Estimates, from a fitted model

For each compound: ML-estimated band gap [eV]; ML-estimated total thermal conductivity [W m⁻¹ K⁻¹]; ML-estimated ΔH_f [eV/atom]; ML-estimated highest phonon frequency [THz]; ML-estimated atomic volume Ω [Å³]
Nd3CI5 0.65 0.84 -1.44 11.0 35.7
KSr₂I₃Cl₂ 5.28 0.68 -2.20 5.57 37.2
BeSiAs₂ 1.70 63 -0.29 16.6 18.75
In2Cu0.9Tl0.1S3.5 1.48 1.69 -0.65 10.4 22.1
Li2CdSiTe4 1.87 1.55 -0.62 12.2 29.5
Ba₀.₀₆Sr₀.₉₄Se 3.83 4.83 -2.33 4.70 30.7
Ca₉La₃Mg₆GaN₁₄ 2.57 2.47 -1.11 19.3 15.39
Sr₂YPO₆ (P2₁/c) 6.14 2.55 -3.41 28.4 13.16
Sm₄Se₂.₉₆Bi₀.₀₄O₄ 1.85 2.48 -3.02 14.2 19.15
RbCs2BiCl6 3.34 0.381 -1.79 7.90 35.9
Sr₃Tl₄Cu₆S₁₂ 1.31 0.91 -0.74 10.4 21.9
Li3As0.85P0.15O4 6.11 4.29 -2.27 29.3 10.38
Gd4AsSbS9 (Aea2) 2.04 0.75 -1.59 11.3 22.5
SrSiS₃ 4.02 1.22 -1.58 18.0 23.8
CaSiNi₃O₆ 3.87 3.97 -2.21 27.1 10.68
Al₀.₄₅Cd₀.₃Sb₀.₇Te₀.₅₅ 1.06 1.52 -0.34 9.29 29.9
Ni₀.₉₉Fe₀.₀₁O 3.76 23.8 -1.25 12.7 9.08
Na₂.₉₂K₀.₀₈FeP₂O₈ 2.49 3.13 -2.39 34.4 11.65
In₄Sr₀.₀₅Ca₀.₉₅S₇ 2.10 1.30 -1.02 10.4 22.7
BaGa₃AgO₆ 3.24 1.74 -2.12 24.6 14.46
Rb₂CdGe₃Te₈ 1.14 0.52 -0.44 7.71 35.4
Rb₂AgIBr₂ 3.35 0.352 -1.43 4.46 37.2
MgSb₂Si (Pna2₁) 1.38 9.3 -0.15 10.8 29.3
BaBiO₂Cl₀.₂Br₀.₈ (I4/mmm) 3.38 1.00 -2.13 17.2 22.6
Tb₄Ti(SeS)₄ 0.49 0.86 -2.00 10.2 22.8
RbInO₂ (C2/c) 3.39 4.17 -1.79 15.9 16.95
Sr₄P₂(Ge₂O₇)₃ 5.41 1.65 -2.57 32.6 13.22
Co₀.₈Ni₀.₂Cl₂ 3.49 2.36 -1.07 10.7 21.2
Li₂KO₃ 2.98 2.23 -1.56 24.7 11.64
Cs₂SmGaTe₂S₂ 2.26 0.65 -1.44 10.2 34.9
Ba₂Sr₀.₀₅Ca₀.₉₅WO₆ 3.60 2.35 -3.06 25.2 14.84
GeC (germanium carbide) 2.58 536 0.12 23.1 11.92